Neural-network predictions for materials that may not exist (not calculations).

ML-r²SCAN+U run on Sr3PmFe4O12 [Im-3m] finished: elastic shear modulus = 103 GPa
ML-r²SCAN with HSE06 band edges run on La3CuGeSe7 [P63], As on Ge's site, in the growth that favours it most (remark: further charges may be stable) finished: formation energy for EF in the middle of the band gap = 0.54 eV
ML-r²SCAN run on LiPr4AcO8 [#65] finished: bulk modulus = 120 GPa
ML-r²SCANh run on SrRhNpO6 [#163] finished: ion-clamped dielectric constant = 5.26
ML-r²SCAN+rVV10 with HSE06 band edges run on AgLaOS (001)/Si (110) stack, coincidence cell 3 finished: valence band discontinuity ΔEv (positive if higher in AgLaOS) = -0.42 eV
ML-HSE06 + spin-orbit coupling run on GaAs1−xSbx (x = 0.5)/InxAl1−xP (x = 0.6875) heterojunction on a (001) Ge substrate (remark: this method failed a lab check) finished: conduction band discontinuity ΔEc (positive if higher in In0.6875Al0.3125P) = 0.09 eV
ML-r²SCAN with HSE06 band edges run on Y deposited on 6H-SiC (0001) (remark: this method failed a lab check) finished: Schottky barrier height for electrons = 0.89 eV
ML-r²SCAN+rVV10 run on CuZn(110) on Ni2B(112) (CuAl2 structure) (remark: this method failed a lab check) finished: W_sep = 3.47 J/m2
ML-r²SCAN run on Sr4ZnIn10Ag2 [#8] finished: intrinsic resistivity at 300 K = 36.8 uOhm cm
ML-r²SCAN run on amorphous silicon magnesium oxynitride (Si0.8Mg0.2O1.447N0.236) (remark: a learned potential made the glass) finished: formation energy per atom = -2.60 eV atom⁻¹
ML-r²SCAN+rVV10 run on K2Pt2O [#15], (111) face finished: surface energy σ = 0.64 J/m2
ML-r²SCAN run on BaSrGeO4 [#11] finished: bulk modulus = 60 GPa
ML-r²SCAN run on Th3Pt2S2 [#166] finished: predicted energy band gap = 0.00 eV
ML-r²SCAN+rVV10 run on film of Rb2Te (110) on BaNbO3 (100) (remark: this method failed a lab check) finished: W_sep = 0.70 J/m2
ML-r²SCAN run on Ba2RuNbO6 [#11] finished: predicted energy band gap = 0.06 eV
ML-r²SCAN+rVV10 with HSE06 band edges run on SmRh (110) deposited on SiO2 (001) [P4_12_12] (remark: this method failed a lab check; 4f levels left out) finished: Schottky barrier height for electrons = 2.67 eV
ML-r²SCAN run on Rb2MnSe2S [#2] finished: r2SCAN high-frequency relative permittivity = 5.49
ML-r²SCAN run on SrFeO2 [#71] finished: average linear thermal expansion coefficient at 300 K = 11.6 ppm/K
ML-r²SCAN with HSE06 band edges run on Zn2Be2Se3S [#5], Be(Zn), optimal growth conditions for forming the defect (remark: further charges may be stable) finished: formation energy for EF in the middle of the band gap = 0.09 eV
ML-r²SCAN with HSE06's shift run on amorphous Y0.61Hf0.39O1.7 (remark: a learned potential made the glass; this method failed a lab check) finished: predicted Tauc gap energy ET = 5.46 eV
ML-r²SCAN run on Ba3Sr4Ca5 [#2] finished: predicted energy band gap = 0.00 eV
ML-r²SCAN run on Hf3CuO7 [#1], temperature: 300 finished: average lattice thermal conductivity κL at 300 K without isotope scattering (Boltzmann transport equation, r2SCAN) = 4.9 W/m·K
ML-r²SCAN+rVV10 run on Ag4SnSe5 [#87], (211) face finished: surface energy σ = 0.57 J/m2
ML-r²SCAN run on Ba24Zr3TcO31Cl [#99] (remark: without LO-TO splitting) finished: highest Γ-point phonon frequency = 638 cm^-1